Estimated by a model fitted to DFT

A pair made of a tungsten-on-hafnium substitution and a tantalum-on-hafnium substitution in monoclinic hafnia was studied in ML-estimated HSE06 (remark: shallow levels aren't counted), where its transition level above valence band (0/-1) equals 4.85 eV. A pair made of a lithium interstitial and a fluorine-on-oxygen substitution in θ-aluminum oxide was studied in ML-estimated HSE06 (remark: shallow levels aren't counted), where its transition level above valence band (+2/0) equals 5.08 eV.